Li3Mg6In4PSe16 in P-43n, No. 218; ML-DFT-r2SCAN; effective mass of electrons: 0.36 m₀
Ba6Ni5O15 in R32; ML-r²SCAN+U; effective mass of electrons: 8.1 m₀
CuAsSe2 in Pca21, No. 29; ML-r²SCAN+rVV10, without spin-orbit coupling, over all directions; effective mass of electrons: 0.48 m₀
Mg2Co4Ni7RuO18 in I4/m; ML-r²SCAN+U; effective mass of electrons: 2.74 m₀
Cu2Al2Te3S in C2, No. 5; ML-HSE06 with spin-orbit coupling where it matters; effective mass of electrons: 0.28 m₀
PrTmGeS4 in P63/mmc, No. 194; ML-r²SCAN+rVV10; effective mass of electrons: 0.54 m₀
Ba3SnO5 in Amm2, No. 38; ML-DFT-r2SCAN; effective mass of electrons: 0.48 m₀
Ca3WO6 in R-3, No. 148; ML-DFT-r2SCAN; effective mass of electrons: 2.23 m₀